Estimated by a model fitted to DFT

Calculations on B on Hf's site next to S on O's site in monoclinic HfO2 in P21/c with ML-hybrid DFT (HSE06) (remark: shallow levels aren't counted) yield a (3+/5+) CTL below the CBM of 4.55 eV.
With estimated hybrid DFT (HSE06), we obtain for the Ca–Si complex (Ca_Hf–Si_Zr) in HfO4Zr in No. 7 (ordered alloy) an E_bind (Ca_Hf^{×} + Si_Zr^{×} -> (Ca_Hf–Si_Zr)^{×}, energy released on pairing) of 1.24 eV.
Calculations on the O–Sn complex (O_N–Sn_Al) in AlN with ML-predicted hybrid DFT (HSE06) yield an E_bind (neutral pair from neutral constituents, energy released on pairing) of 2.97 eV.
Calculations on the In–Zn complex (In_Ga–Zn_Ga) in monoclinic Ga2O3 with ML-estimated hybrid DFT (HSE06) yield an E_bind (Fermi level at the host's own trapped hole's level, energy released on pairing) of 0.01 eV.
Calculations on the Br–H complex (Br_Se–H_i) in 2H-Se2W with ML-hybrid DFT (HSE06) yield an E_bind (Br_Se^{•} + H_i^{×} + e⁻ -> (Br_Se–H_i)^{×}, energy released on pairing) of 0.16 eV.
With ML-predicted hybrid DFT (HSE06), we obtain for the B–Zn complex (B_Si–Zn_Si) in zinc-blende CSi (remark: shallow levels aren't counted) a (−/0) CTL above the VBM of 0.5 eV.
With estimated hybrid DFT (HSE06), we obtain for the Zr–Fe complex (Zr_Ga–Fe_i) in CuAu-I ordered As2GaIn (ordered alloy) an E_bind (Zr_Ga^{•} + Fe_i^{×} -> (Zr_Ga–Fe_i)^{•}, energy released on pairing) of 0.15 eV.
With ML-hybrid DFT (HSE06), we obtain for the S–Zn complex (S_N–Zn_Si) in beta-N4Si3 an E_bind (neutral pair from neutral constituents, energy released on pairing) of 5.51 eV.
With estimated hybrid DFT (HSE06), we obtain for the W–In complex (W_In–In_i) in bixbyite In2O3 (remark: shallow levels aren't counted) a (2+/3+) CTL above the VBM of 2.25 eV.
Calculations on the Hf–P complex (Hf_Al–P_Al) in alpha-Al2O3 with estimated hybrid DFT (HSE06) yield an E_bind (Hf_Al^{•} + P_Al^{••} -> (Hf_Al–P_Al)^{•••}, energy released on pairing) of -0.58 eV.
Calculations on the Ge–Cu complex (Ge_Zr–Cu_i) in monoclinic O2Zr with ML-hybrid DFT (HSE06) (remark: shallow levels aren't counted) yield a (3−/−) CTL below the CBM of 0.21 eV.
Calculations on the O–Sn complex (O_N–Sn_B) in h-BN in No. 194 with ML-hybrid DFT (HSE06) yield an E_bind (O_N^{•} + Sn_B^{•} -> (O_N–Sn_B)^{••}, energy released on pairing) of -0.9 eV.